Surrogate-model predictions

Al on Sn's site next to interstitial Co in cassiterite (SnO2) was studied in ML-HSE06, where its stabilization energy of the pair in Al_Sn(-1) + Co_i(+1) → Al_Sn–Co_i(0) equals 0.84 eV.
Within ML-HSE06, one Ca atom in place of a host Ge atom immediately neighbouring the Si monovacancy in SiGe, ordered as zinc blende (the real alloy is random) is found to have a binding energy for all-neutral constituents of 2.33 eV.
Within surrogate HSE06, Ti on Zn's site next to interstitial N in zinc-blende ZnS is found to have a binding energy at E_F = the conduction band's bottom of 0.62 eV.
The nearest-neighbour pair of the Li_i defect and interstitial K in wurtzite ZnO [P63mc] was studied in estimated HSE06, where its neutral complex dissociation energy equals -0.33 eV.
Within ML-HSE06, C on N's site next to C on N's site in beta-Si3N4 is found to have a binding energy (positive if they attract) (C_N(0) + C_N(0) → C_N–C_N(0)) of 0.83 eV.
A complex of the Co interstitial and substitutional Ga on the F site at nearest-neighbour separation in fluorite CaF2 was studied in ML-predicted HSE06, where its stabilization energy of the pair in Ga_F(-1) + Co_i(0) → Ga_F–Co_i(-1) equals 0.98 eV.
I at a site normally held by O as a nearest neighbour of a single Be interstitial in o-HfO2 [Pca21] was studied in surrogate HSE06, where its binding energy when E_F lies at mid-gap equals -0.1 eV.
Within surrogate HSE06, the first-neighbour pair formed by S on the C sublattice and Co substituting for C in diamond is found to have an association energy for Co_C(-1) + S_C(-1) → Co_C–S_C(-2) of 2.08 eV.
Sr occupying one Zr site next to an extra Be atom between lattice sites in monoclinic ZrO2 was studied in ML-estimated HSE06, where its binding energy (positive if they attract) (Sr_Zr(-2) + Be_i(+2) → Sr_Zr–Be_i(0)) equals 1.16 eV.
K substituting for W beside a Ca atom occupying a W site in 2H-WSe2 was studied in ML-HSE06, where its stabilization energy of the pair in Ca_W(0) + K_W(0) → Ca_W–K_W(0) equals 2.29 eV.
The Zn_Si-Cu_i pair in α-quartz SiO2 was studied in ML-predicted HSE06, where its energy gain upon Zn_Si(-2) + Cu_i(-1) → Zn_Si–Cu_i(-3) equals -0.28 eV.
Within ML-HSE06, substitutional Ge on the Al sublattice paired with an extra, interstitial Na atom in wurtzite AlN [P63mc] is found to have a binding energy evaluated at mid-gap of -0.54 eV.
The F_O-In_La pair in rhombohedral perovskite LaAlO3 was studied in ML-HSE06, where its E_B (neutral) equals 0.17 eV.
A nearest-neighbor pair of a Na_i interstitial and Ga replacing a S atom in 2H-MoS2 [P63/mmc] was studied in ML-estimated HSE06, where its binding energy (positive if they attract) (Ga_S(-1) + Na_i(+1) → Ga_S–Na_i(0)) equals 0.56 eV.
Within estimated HSE06, P on Ga's site next to interstitial N in wurtzite GaN [P63mc] is found to have a binding energy at E_F = the conduction band's bottom of 2.53 eV.
Oxygen replacing a silicon atom paired with an extra, interstitial iron atom in 4H-SiC was studied in ML-estimated HSE06, where its binding energy for E_F pinned at the conduction band's bottom equals 2.44 eV.
Within ML-HSE06, the Be_Ge-Li_i pair in Ge-I is found to have a binding energy with pair and constituents neutral of 1.4 eV.
Within estimated HSE06, a nearest-neighbor pair of Sb substituting for Si and Ag replacing a Si atom in diamond cubic Si [Fd-3m] is found to have a neutral-state association energy of 1.12 eV.
Within ML-estimated HSE06, substitutional Ti on the Hf sublattice beside a S atom occupying an O site in Hf0.5Zr0.5O2 in hafnia's polar orthorhombic form, with Hf and Zr in alternate (001) planes is found to have an equilibrium binding energy at mid-gap of 0.75 eV.
A complex of a niobium atom occupying a titanium site and a Sc_Ti substitution in anatase TiO2 [I41/amd] was studied in estimated HSE06, where its complex binding energy with E_F at mid-gap equals 0.07 eV.
Within ML-predicted HSE06, a single Hf atom replacing Mg directly beside the O monovacancy in MgO [Fm-3m] is found to have a binding energy of the pair in charge state +1 of 0.65 eV.
Within ML-estimated HSE06, the C_i-Fe_i pair in bixbyite In2O3 is found to have a stabilization energy of the pair in C_i(+4) + Fe_i(+2) → C_i–Fe_i(+6) of -2.11 eV.
An extra Ni atom between lattice sites immediately neighbouring substitutional Ge on the Zn site in ZnTe [F-43m] was studied in ML-estimated HSE06, where its binding energy (positive if they attract) (between neutral defects) equals 0.35 eV.
Within estimated HSE06, La at a site normally held by Ga and the O_i defect on neighbouring sites in cubic GaAs is found to have a defect-pair binding energy for La_Ga(0) + O_i(0) → La_Ga–O_i(0) of 0.29 eV.
Within estimated HSE06, interstitial Cu next to interstitial Cu in α-Al2O3 is found to have a binding energy for E_F pinned at the valence band's top of -2.34 eV.
The Be-on-B substitution and the Sr_B substitutional defect side by side in cubic BN was studied in ML-predicted HSE06, where its binding energy (positive if they attract) (Be_B(-1) + Sr_B(+1) + h⁺ → Be_B–Sr_B(+1)) equals 1.54 eV.
Ge on Hf's site next to Sb on Si's site in HfSiO4 [I41/amd] was studied in ML-HSE06, where its fixed-charge binding energy (q = -3) equals 0.19 eV.
Within estimated HSE06, Lu substituting for W in the first coordination shell of an extra O atom between lattice sites in 2H-WS2 [P63/mmc] is found to have a binding energy of the 0 complex of 0.65 eV.
Within surrogate HSE06, Cl on O's site next to Cl on O's site in hexagonal La2O3 is found to have a stabilization energy of the pair in Cl_O(+1) + Cl_O(+1) → Cl_O–Cl_O(+2) of 0.15 eV.
The first-neighbour pair formed by the As interstitial and substitutional P on the Ga site in In0.5Ga0.5As, with In and Ga in alternate (001) planes (the real alloy is mostly random) was studied in ML-HSE06, where its binding energy with the Fermi level at the conduction band's bottom equals 1.3 eV.
W at a site normally held by Ge paired with substitutional Na on the Ge site at nearest-neighbour distance in quartz-type GeO2 was studied in surrogate HSE06, where its stabilization energy of the pair in Na_Ge(-2) + W_Ge(+1) → Na_Ge–W_Ge(-1) equals 3.65 eV.